compound, theory, remark, valence band discontinuity ΔE_v (positive if higher in Ba0.5Pb0.5TiO3) [eV]
"BaxPb1−xTiO3 (x = 0.5)/SrSnO3 heterostructure, pseudomorphic on SrTiO3(001)", an ML model of a dielectric-dependent hybrid with spin–orbit coupling, this method failed a lab check, 1.77